- Ba3In2O6 (I4/mmm), (001) surface: an ML model of the study of adsorption in HSE06+D4 (starting from r2SCAN+rVV10's structures) adsorption energy of CO by HSE06+D4 -0.6 eV
- Co5Au2Zn6 (P4/mmm, no. 123), (1 0 1) slab: ML-RPBE adsorption energy of CO by RPBE -1.2 eV
- NbFeGe2 (Immm), (001) surface: ML-r²SCAN adsorption energy of Cl by r2SCAN -1.6 eV
- MoRe4N3 (P6_3/mmc, no. 194), (10-11) slab: ML-RPBE adsorption energy of C by RPBE 1.3 eV
- ScAu12Cd3 (Im-3m, no. 229), (1 1 1) slab: an ML model of the study of adsorption in HSE06+D4 (starting from r2SCAN's structures) adsorption energy of O by HSE06+D4 0.6 eV
- Y4OsTe (Pnma, no. 62), (2 1 0) slab: ML-RPBE adsorption energy of N by RPBE -1.9 eV
- Cr5Ga2C3 (R-3m, no. 166), (01-12) slab: ML-RPBE adsorption energy of O by RPBE -0.4 eV
- SrMn4Fe4O10 (P2_12_12_1, no. 19), (1 0 0) slab: ML-RPBE adsorption energy of H by RPBE -0.3 eV
- LaPd2Au3 (P6/mmm, no. 191), (10-10) slab: ML-RPBE adsorption energy of O by RPBE -1.1 eV
- CaCu2Ga2 (I4/mmm), (112) surface: ML-RPBE adsorption energy of H by RPBE -0.2 eV
- CeRhC2 (P4_3, no. 78), (1 0 0) slab: an ML model of the study of adsorption in HSE06+D4 (starting from r2SCAN's structures) adsorption energy of H by HSE06+D4 -0.8 eV
- MgIr4B4 (P2/c, no. 13), (1 0 -1) slab: ML-RPBE adsorption energy of N by RPBE 0.0 eV